Estimates, from a fitted model

For each compound: ML-estimated bulk modulus B [GPa]; ML-estimated modulus of rigidity [GPa]
Rb<sub>2</sub>Ta<sub>0.75</sub>Mo<sub>0.25</sub>F<sub>6</sub> 25, 13
Ta6AlGeC4 240, 130
Ca<sub>0.8924</sub>Ba<sub>0.0776</sub>Ti<sub>0.52</sub>Ge<sub>1.5</sub>O<sub>5</sub> 110, 46
Pt<sub>8</sub>Co 270, 80
Ho4Ti3Se3O18 110, 47
GdRhAs 110, 45
O<sub>7</sub>N<sub>3</sub> 11, 8
Zr0.97Te0.08Se1.92 36, 23
Mg(BrO<sub>3</sub>)<sub>2</sub> 21, 17
Li<sub>2</sub>SnF<sub>6</sub> 46, 31
Zr<sub>2</sub>InAu 120, 47
V<sub>0.26</sub>Zr<sub>0.74</sub>B<sub>2</sub> (space group #191) 240, 230
Fe<sub>0.95</sub>Mn<sub>0.045</sub>Ba<sub>0.003</sub>Mg<sub>0.002</sub>CO<sub>3</sub> 120, 43
C2N13 9, 5.4
Ta5W2 220, 80
Si(CoB)<sub>2</sub> 230, 130